Surrogate-model predictions

With surrogate r2SCAN+rVV10, we obtain for Si3Ge (210) [diamond structure (310)]/BaI2 (001) a separation work of 0.68 J/m^2.
With surrogate r2SCAN+rVV10, we obtain for P63/mmc Re(0001) on C2/m Nb2Se(100) a separation work of 2.98 J/m^2.
With surrogate r2SCAN+rVV10, we obtain for MgBe2N2 (0001)/RbLaO2 (0001) a separation work of 0.18 J/m^2.
With surrogate r2SCAN+rVV10, we obtain for Cd(0001) on NiSi(210) (MnP structure) (remark: this method has passed no lab check, and failed one on pairs that react) an ideal work of separation (W_sep) of 1.83 J/m^2.
Calculations on La2Hf2O7 (110)/Cs2PbCl6 (110) with surrogate r2SCAN+rVV10 yield a separation work of 0.65 J/m^2.
Calculations on KAlF4 (001)/monoclinic BiVO4 (010) with surrogate r2SCAN+rVV10 yield a separation work of 0.27 J/m^2.
Calculations on Mo3Te4 (01-12)/BeSe (110) with surrogate r2SCAN+rVV10 (remark: this method failed a lab check: work of separation) yield a separation work of 0.33 J/m^2.
With surrogate r2SCAN+rVV10, we obtain for CdCN2 (01-12)/cubic GeTe (110) a separation work of 0.44 J/m^2.
With surrogate r2SCAN+rVV10, we obtain for P-6m2 ZrTe(11-20) on I41md TaP(103) a separation work of 1.89 J/m^2.
With surrogate r2SCAN+rVV10, we obtain for Ba(110) on MoO2(−101) (tugarinovite structure) (remark: this method has passed no lab check, and failed one on pairs that react) an ideal work of separation (W_sep) of 2.21 J/m^2.
With surrogate r2SCAN+rVV10, we obtain for Pm-3m MgAg(110) on Pm-3m TiTc(111) a separation work of 2.7 J/m^2.
Calculations on Pt (100)/BaMg2P2 (0001) with surrogate r2SCAN+rVV10 (remark: this method failed a lab check: work of separation) yield a separation work of 2.75 J/m^2.